ML-r2SCAN gives amorphous SiO2/HfO2 with a mixed-oxide dipole layer (75% Ce, 25% Y) (remark: a learned potential made the glass; this method failed a lab check; the HfO2 is largely crystalline) a change in threshold voltage of -0.459 V.

ML-r2SCAN+rVV10 predicts that Ag2MgSiTe4 (I-4) (remark: without LO-TO splitting) has an ω_max(Γ) of 342 cm^-1.